BaLuBe$_{2}$BiSe$_{3}$S$_{3}$ (Pmm2, No. 25) by ML-r2SCAN+rVV10 → bulk modulus B 56 GPa